Estimates from a network trained on simulations for known or invented materials.

interface of Si₁₋ₓGeₓ (x = 0.25) with Si₁₋ₓGeₓ (x = 0.84375), pseudomorphic on Si₀.₅Ge₀.₅(001); ML-HSE06 + spin-orbit coupling (remark: this method failed a lab check); valence band discontinuity ΔE_v (positive if higher in Si₀.₇₅Ge₀.₂₅) -0.51 eV
In0.875Ga0.125As/In0.1875Al0.75Ga0.0625As0.8125Sb0.1875 on AlSb(001); ML-HSE06 + spin-orbit coupling (remark: this method failed a lab check); valence band discontinuity ΔE_v (positive if higher in In₀.₈₇₅Ga₀.₁₂₅As) 0.03 eV
In0.25Al0.75As/InP on GaSb(110); ML-HSE06 + spin-orbit coupling (remark: this method failed a lab check); valence band discontinuity ΔE_v (positive if higher in In₀.₂₅Al₀.₇₅As) 0.14 eV
interface of AlSb with In₀.₅₆₂₅Al₀.₄₃₇₅As₀.₈₁₂₅Sb₀.₁₈₇₅, pseudomorphic on GaSb(001); ML-HSE06 + spin-orbit coupling (remark: this method failed a lab check); valence band discontinuity ΔE_v (positive if higher in AlSb) 0.17 eV
In0.5625Ga0.4375As/In0.1875Al0.75Ga0.0625As0.9375Sb0.0625 on InP(001); ML-HSE06 + spin-orbit coupling (remark: this method failed a lab check); valence band discontinuity ΔE_v (positive if higher in In₀.₅₆₂₅Ga₀.₄₃₇₅As) 0.24 eV
GaAs0.8125Sb0.1875/In0.0625Al0.9375P on GaAs(001); ML-HSE06 + spin-orbit coupling (remark: this method failed a lab check); valence band discontinuity ΔE_v (positive if higher in GaAs₀.₈₁₂₅Sb₀.₁₈₇₅) 1.20 eV
In0.4375Al0.1875Ga0.375As/Al0.375Ga0.625As on GaAs(110); ML-HSE06 + spin-orbit coupling (remark: this method failed a lab check); valence band discontinuity ΔE_v (positive if higher in In₀.₄₃₇₅Al₀.₁₈₇₅Ga₀.₃₇₅As) 0.30 eV
interface of AlAs₁₋ₓPₓ (x = 0.8125) with InₓAl₁₋ₓP (x = 0.3125), pseudomorphic on GaP(001); ML-HSE06 + spin-orbit coupling (remark: this method failed a lab check); valence band discontinuity ΔE_v (positive if higher in AlAs₀.₁₈₇₅P₀.₈₁₂₅) -0.17 eV
interface of Si₀.₄₃₇₅Ge₀.₄₃₇₅Sn₀.₁₂₅ with Ge, pseudomorphic on ZnSe(001); ML-HSE06 + spin-orbit coupling (remark: this method failed a lab check); valence band discontinuity ΔE_v (positive if higher in Si₀.₄₃₇₅Ge₀.₄₃₇₅Sn₀.₁₂₅) -0.15 eV
interface of GaSb with In₀.₁₂₅Al₀.₈₁₂₅Ga₀.₀₆₂₅Sb, pseudomorphic on GaSb(001); ML-HSE06 + spin-orbit coupling (remark: this method failed a lab check); valence band discontinuity ΔE_v (positive if higher in GaSb) 0.31 eV
interface of In₀.₅Ga₀.₅As₀.₂₅P₀.₇₅ with In₀.₅Al₀.₃₇₅Ga₀.₁₂₅P, pseudomorphic on AlAs₀.₅₆₂₅P₀.₄₃₇₅(001); ML-HSE06 + spin-orbit coupling (remark: this method failed a lab check); valence band discontinuity ΔE_v (positive if higher in In₀.₅Ga₀.₅As₀.₂₅P₀.₇₅) 0.42 eV
interface of Si₁₋ₓSnₓ (x = 0.125) with Si₁₋ₓGeₓ (x = 0.75), pseudomorphic on Ge(001); ML-HSE06 + spin-orbit coupling (remark: this method failed a lab check); valence band discontinuity ΔE_v (positive if higher in Si₀.₈₇₅Sn₀.₁₂₅) -0.25 eV
interface of Zn₀.₆₂₅Cd₀.₃₇₅Se₀.₃₁₂₅Te₀.₆₈₇₅ with InₓGa₁₋ₓSb (x = 0.4375), pseudomorphic on GaSb(001); ML-HSE06 + spin-orbit coupling (remark: this method failed a lab check); valence band discontinuity ΔE_v (positive if higher in Zn₀.₆₂₅Cd₀.₃₇₅Se₀.₃₁₂₅Te₀.₆₈₇₅) -0.98 eV
Ge/MgS0.8125Se0.1875 on GaAs(001); ML-HSE06 + spin-orbit coupling (remark: this method failed a lab check); valence band discontinuity ΔE_v (positive if higher in Ge) 2.51 eV
In0.1875Al0.125Ga0.6875As/Hg0.25Zn0.75S0.625Se0.375 on GaAs(001); ML-HSE06 + spin-orbit coupling (remark: this method failed a lab check); valence band discontinuity ΔE_v (positive if higher in In₀.₁₈₇₅Al₀.₁₂₅Ga₀.₆₈₇₅As) 0.95 eV
interface of CdₓZn₁₋ₓO (x = 0.25) with GaN, pseudomorphic on GaN(0001); ML-HSE06 + spin-orbit coupling (remark: this method failed a lab check); valence band discontinuity ΔE_v (positive if higher in Cd₀.₂₅Zn₀.₇₅O) 0.23 eV
Cd0.1875Mg0.8125S0.6875Te0.3125/In0.625Al0.125Ga0.25N on InP(001); ML-HSE06 + spin-orbit coupling (remark: this method failed a lab check); valence band discontinuity ΔE_v (positive if higher in Cd₀.₁₈₇₅Mg₀.₈₁₂₅S₀.₆₈₇₅Te₀.₃₁₂₅) -0.29 eV
interface of InₓGa₁₋ₓAs (x = 0.9375) with GaAs₁₋ₓSbₓ (x = 0.8125), pseudomorphic on In₀.₈₇₅Al₀.₁₂₅As(001); ML-HSE06 + spin-orbit coupling (remark: this method failed a lab check); valence band discontinuity ΔE_v (positive if higher in In₀.₉₃₇₅Ga₀.₀₆₂₅As) -0.51 eV
interface of InₓGa₁₋ₓSb (x = 0.3125) with AlₓGa₁₋ₓSb (x = 0.1875), pseudomorphic on GaSb(001); ML-HSE06 + spin-orbit coupling (remark: this method failed a lab check); valence band discontinuity ΔE_v (positive if higher in In₀.₃₁₂₅Ga₀.₆₈₇₅Sb) 0.19 eV
interface of InₓGa₁₋ₓAs (x = 0.75) with GaP₁₋ₓSbₓ (x = 0.6875), pseudomorphic on Si(001); ML-HSE06 + spin-orbit coupling (remark: this method failed a lab check); valence band discontinuity ΔE_v (positive if higher in In₀.₇₅Ga₀.₂₅As) -0.49 eV
interface of AlP with In₀.₁₂₅Ga₀.₈₇₅As₀.₃₇₅P₀.₆₂₅, pseudomorphic on InP(001); ML-HSE06 + spin-orbit coupling (remark: this method failed a lab check); valence band discontinuity ΔE_v (positive if higher in AlP) -0.62 eV
interface of GaAs₁₋ₓSbₓ (x = 0.375) with Si₁₋ₓGeₓ (x = 0.96875), pseudomorphic on GaAs(001); ML-HSE06 + spin-orbit coupling (remark: this method failed a lab check); valence band discontinuity ΔE_v (positive if higher in GaAs₀.₆₂₅Sb₀.₃₇₅) -0.03 eV
Cd0.0625Mg0.9375S/Si0.21875Ge0.78125 on GaAs(110); ML-HSE06 + spin-orbit coupling (remark: this method failed a lab check); valence band discontinuity ΔE_v (positive if higher in Cd₀.₀₆₂₅Mg₀.₉₃₇₅S) -2.48 eV
In0.1875Al0.5625Ga0.25As0.875P0.125/Al0.1875Ga0.8125Sb on InAs0.1875Sb0.8125(001); ML-HSE06 + spin-orbit coupling (remark: this method failed a lab check); valence band discontinuity ΔE_v (positive if higher in In₀.₁₈₇₅Al₀.₅₆₂₅Ga₀.₂₅As₀.₈₇₅P₀.₁₂₅) -0.37 eV
GaAs/GaAs0.3125Sb0.6875 on GaAs(001); ML-HSE06 + spin-orbit coupling (remark: this method failed a lab check); valence band discontinuity ΔE_v (positive if higher in GaAs) -0.86 eV
interface of In₀.₁₈₇₅Al₀.₆₈₇₅Ga₀.₁₂₅P with ZnSe, pseudomorphic on InP(001); ML-HSE06 + spin-orbit coupling (remark: this method failed a lab check); valence band discontinuity ΔE_v (positive if higher in In₀.₁₈₇₅Al₀.₆₈₇₅Ga₀.₁₂₅P) 0.21 eV
In0.125Al0.6875Ga0.1875N/GaN on GaN(10−10); ML-HSE06 + spin-orbit coupling (remark: this method failed a lab check); valence band discontinuity ΔE_v (positive if higher in In₀.₁₂₅Al₀.₆₈₇₅Ga₀.₁₈₇₅N) -0.32 eV
interface of Si₁₋ₓGeₓ (x = 0.40625) with Si₁₋ₓGeₓ (x = 0.34375), pseudomorphic on Si₀.₅₉₃₇₅Ge₀.₄₀₆₂₅(110); ML-HSE06 + spin-orbit coupling (remark: this method failed a lab check); valence band discontinuity ΔE_v (positive if higher in Si₀.₅₉₃₇₅Ge₀.₄₀₆₂₅) 0.05 eV
interface of ZnS₁₋ₓTeₓ (x = 0.8125) with In₀.₂₅Al₀.₇₅As₀.₁₂₅Sb₀.₈₇₅, pseudomorphic on InAs(001); ML-HSE06 + spin-orbit coupling (remark: this method failed a lab check); valence band discontinuity ΔE_v (positive if higher in ZnS₀.₁₈₇₅Te₀.₈₁₂₅) -0.51 eV
interface of In₀.₆₈₇₅Al₀.₃₁₂₅As₀.₄₃₇₅P₀.₅₆₂₅ with AlAs, pseudomorphic on In₀.₇₅Al₀.₂₅As(001); ML-HSE06 + spin-orbit coupling (remark: this method failed a lab check); valence band discontinuity ΔE_v (positive if higher in In₀.₆₈₇₅Al₀.₃₁₂₅As₀.₄₃₇₅P₀.₅₆₂₅) 0.01 eV
interface of Al₀.₂₅Ga₀.₇₅As₀.₅Sb₀.₅ with InₓGa₁₋ₓP (x = 0.875), pseudomorphic on In₀.₈₁₂₅Al₀.₁₈₇₅P(001); ML-HSE06 + spin-orbit coupling (remark: this method failed a lab check); valence band discontinuity ΔE_v (positive if higher in Al₀.₂₅Ga₀.₇₅As₀.₅Sb₀.₅) 0.79 eV
interface of InₓGa₁₋ₓAs (x = 0.3125) with HgₓCd₁₋ₓS (x = 0.0625), pseudomorphic on GaP(001); ML-HSE06 + spin-orbit coupling (remark: this method failed a lab check); valence band discontinuity ΔE_v (positive if higher in In₀.₃₁₂₅Ga₀.₆₈₇₅As) 1.45 eV